Estimates from a network trained on simulations for possibly hypothetical materials (not simulated directly).

olivine-type Lu$_{2}$ZnS$_{4}$, nitrogen incorporated on the sulfur sublattice (N$_{S}$), in the growth that favours it most by ML-r2SCAN with HSE06 band edges (remark: further charges may be stable) → formation energy with Fermi level at valence band top (charge -1) 2.96 eV
MgPt6B3 (space group Cm) by ML-r2SCAN → interband ε2 (0.5 eV) 69
Cu2 Mg2 O5 V1 (space group C2, monoclinic) by ML-r2SCAN+U → vibrational free energy (50 K) 65.6 meV/atom
F1 Mg5 O12 P3 (space group P6$_{3}$/m, hexagonal) by ML-r2SCAN → electron Frohlich coupling 2.29
Al1 Na3 Te3 (space group P2$_{1}$/c, monoclinic) by ML-r2SCAN → zero point energy 23.9 meV/atom
F3 O1 V1 (space group P2$_{1}$2$_{1}$2$_{1}$, orthorhombic) by ML-r2SCAN → largest thickness coupling k2 1.81 %
HgTe (space group C2/c), interstitial Si by ML-r2SCAN+rVV10, against HSE06's band edges → defect's deepest level, from the nearer band edge 0.375 eV
B1 Li5 O4 (space group Pmmn, orthorhombic) by ML-r2SCAN shifted to the HSE06 gap → refractive index at 589 nm (along c) 1.60